Estimates for ideal, clean interfaces

1. ZrSe3 (001)/ZnTe (110): ML-estimated r2SCAN+rVV10 interfacial work of separation 0.2 J/m²
2. ScPt (111)/Au (110): ML-estimated r2SCAN+rVV10 interfacial work of separation 3.5 J/m²
3. ThRh3 (100)/NbGa3 (001): ML-estimated r2SCAN+rVV10 interfacial work of separation 4.5 J/m²
4. Zn (0001)/AgScSe2 (0001): ML-estimated r2SCAN+rVV10 (remark: this method failed a lab check: work of separation) interfacial work of separation 1.3 J/m²
5. Sr (0001)/Fe2B (001): ML-estimated r2SCAN+rVV10 interfacial work of separation 2.4 J/m²
6. Pm-3m TiRu(110) on Pmmn Cu3Al(001): ML-estimated r2SCAN+rVV10 interfacial work of separation 3.8 J/m²
7. Sr3Ti2O7 (001)/LiZnP (110): ML-estimated r2SCAN+rVV10 interfacial work of separation 1 J/m²
8. Bi2Ru2O7 (100)/XeIF7 (001): ML-estimated r2SCAN+rVV10 (remark: this method failed a lab check: work of separation) interfacial work of separation 0.6 J/m²
9. HfSi (210)/PdCoO2 (0001): ML-estimated r2SCAN+rVV10 interfacial work of separation 4.9 J/m²
10. Ni3Se2 (01-12)/FeSi (110): ML-estimated r2SCAN+rVV10 (remark: this method failed a lab check: work of separation) interfacial work of separation 2.4 J/m²
11. ScNi2 (110)/trigonal SiO2 (01-11): ML-estimated r2SCAN+rVV10 (remark: this method failed a lab check: work of separation) interfacial work of separation 3.1 J/m²
12. TiB2 (0001)/Ir (110): ML-estimated r2SCAN+rVV10 interfacial work of separation 6.9 J/m²
13. LaRu2 (111)/BaCu2S2 (001): ML-estimated r2SCAN+rVV10 (remark: this method failed a lab check: work of separation) interfacial work of separation 2.7 J/m²
14. Cr (100)/PtSn2 (110): ML-estimated r2SCAN+rVV10 interfacial work of separation 2.4 J/m²
15. Fm-3m Ag(111) on Pm-3m HoTl(111): ML-estimated r2SCAN+rVV10 interfacial work of separation 1.8 J/m²
16. C2/m CuAl(11-2) on P42/mnm RuO2(100): ML-estimated r2SCAN+rVV10 interfacial work of separation 3 J/m²